Estimates for ideal, clean interfaces

Crystal	Method	Remark	Interfacial work of separation [J m-2]
LaNi2(111) [Fd-3m]/Ba3As2O8(0001) [R-3m]	ML-predicted r2SCAN+rVV10	this method failed a lab check: work of separation	0.88
MoO2(100) [P42/mnm]/SnF4(001) [I4/mmm]	ML-predicted r2SCAN+rVV10	this method failed a lab check: work of separation	0.23
Pm-3m Fe4N(100) on I4/mmm CaO2(001)	ML-predicted r2SCAN+rVV10	this method failed a lab check: work of separation	6.56
P6/mmm YCu5(0001) on I4/mmm MoSi2(101)	ML-predicted r2SCAN+rVV10	-	3.56